Estimated by a model fitted to DFT

β-silicon nitride (P6_3/m), silver substitutional on silicon paired with a sodium substitutional on silicon by estimated HSE (remark: shallow levels aren't counted) → charge-state transition level (0/-) referenced to the VBM 1.14 eV
zinc-blende SiGe (F-43m), Pt on Si's site next to interstitial O, an ordered alloy by ML-estimated HSE (remark: shallow levels aren't counted) → charge-state transition level (+/0) referenced to the VBM 0.02 eV
wurtzite ZnO (P63mc), Zr on Zn's site next to interstitial H by ML-estimated HSE (remark: shallow levels aren't counted) → charge-state transition level (3+/+) referenced to the VBM 2.26 eV
h-boron nitride (P6_3/mmc), carbon substitutional on nitrogen paired with the fluorine interstitial by ML-predicted HSE (remark: shallow levels aren't counted) → charge-state transition level (+/0) referenced to the VBM 0.78 eV
monoclinic IGZO (P2/m), yttrium substitutional on zinc paired with the nitrogen interstitial, ordered alloy structure by ML-estimated HSE (remark: shallow levels aren't counted) → charge-state transition level (2+/+) referenced to the VBM 1.14 eV
tetragonal germanium dioxide, barium substitutional on germanium paired with a fluorine substitutional on oxygen by estimated HSE (remark: shallow levels aren't counted) → charge-state transition level (0/-) referenced to the VBM 1.35 eV
bixbyite indium oxide, carbon substitutional on oxygen paired with an indium vacancy by estimated HSE (remark: shallow levels aren't counted) → charge-state transition level (3+/2+) referenced to the VBM 2.21 eV
rutile tin dioxide, lithium substitutional on tin paired with an oxygen self-interstitial by ML-estimated HSE (remark: shallow levels aren't counted) → charge-state transition level (3+/2+) referenced to the VBM 0.09 eV
ceria (CeO2), chlorine substitutional on oxygen paired with a gallium substitutional on cerium by ML-HSE (remark: shallow levels aren't counted) → charge-state transition level (0/2-) referenced to the VBM 3.46 eV
α-alumina, calcium substitutional on aluminum paired with a phosphorus substitutional on oxygen by surrogate HSE (remark: shallow levels aren't counted) → charge-state transition level (2+/0) referenced to the VBM 2.73 eV
monoclinic zirconia, aluminum substitutional on zirconium paired with an indium substitutional on zirconium by ML-HSE (remark: shallow levels aren't counted) → charge-state transition level (+/0) referenced to the VBM 0.47 eV
tungstenite (tungsten disulfide) (P6_3/mmc), magnesium substitutional on tungsten paired with a niobium substitutional on tungsten by ML-predicted HSE (remark: shallow levels aren't counted) → charge-state transition level (2-/3-) referenced to the VBM 1.34 eV
anatase (titanium dioxide), lutetium substitutional on titanium paired with a zinc substitutional on titanium by ML-estimated HSE (remark: shallow levels aren't counted) → charge-state transition level (0/-) referenced to the VBM 1.08 eV
tetragonal hafnium silicate (I4_1/amd), molybdenum substitutional on silicon paired with the potassium interstitial by estimated HSE (remark: shallow levels aren't counted) → charge-state transition level (+/0) referenced to the VBM 5.12 eV
monoclinic HZO (Pc), sodium substitutional on hafnium paired with a sulfur substitutional on oxygen, ordered alloy structure by ML-predicted HSE (remark: shallow levels aren't counted) → charge-state transition level (-/3-) referenced to the VBM 2.85 eV
gallium arsenide, oxygen substitutional on arsenic paired with a zirconium substitutional on gallium by ML-estimated HSE (remark: shallow levels aren't counted) → charge-state transition level (2+/0) referenced to the VBM 0.44 eV